Compound	Symmetry	Functional	Bulk modulus [GPa]
monoclinic MgMoO4 (magnesium molybdate)	P21/c	ML-r2SCAN meta-GGA	56